{"compound": "Li4B4SSe7", "space_group": "P2", "method": "ML-HSE06", "total (electronic + ionic) dielectric constant": 8}